Estimates, from a fitted model

# ML-estimated Debye temperature [K]; ML-estimated heat conductivity [W/(m K)]; ML-estimated formation enthalpy per atom [eV/atom]
N2Fe: 758 47 0.14
BaFePtAs2: 236 6.9 -0.75
cubic Os4CaSb12 (Im-3, No. 204): 267 2.2 -0.21
PdGa2La: 263 12 -0.81
F-43m Gd4TlRu: 179 1.2 -0.40
Ru7Ni2: 491 58 0.04
Sr2CuTe0.05W0.95O6: 361 2.5 -2.51
ZrCe3Ge5: 275 3.4 -0.87
Sn2TiS6: 263 2.4 -0.82
Ti(Sb3Rh)4: 266 2.7 -0.37
TaSe1.51S0.49: 203 6.9 -0.98
rhombohedral Pr3SiTe2As3 (R-3, No. 148): 237 1.3 -1.30
LaNiGe0.36Si1.64: 417 21 -0.81
ZnTaGe: 346 12 -0.24
RhSn4: 247 17 -0.30
Tc2CeGe2: 308 4.7 -0.56
hexagonal IrVAl (P-62m, No. 189): 358 9 -0.63
tetragonal PdBaSe2 (P4/nmm, No. 129): 203 1.3 -1.29
CoIn: 303 25 -0.03
tetragonal SrCu2Sb0.28As1.72 (I4/mmm, No. 139): 230 13 -0.58
Mo0.85Fe0.15: 429 20 0.04
AlPtCo: 311 16 -0.63
Fe2Rb4S5: 192 1.6 -1.13
Sn0.6S0.4: 209 1.4 -0.42
Sc3K2P3: 325 12 -1.14
hexagonal Ga4CdYb (P-6m2, No. 187): 240 19 -0.33
W7Zr3: 330 49 -0.04
TaSr2Cs2O2F7: 237 0.68 -3.51
CeGa2Co: 261 7.8 -0.59
AlDyB4C3: 692 21 -0.38
RhBi2Co: 213 15 -0.07
GeMo3As2: 410 8 -0.24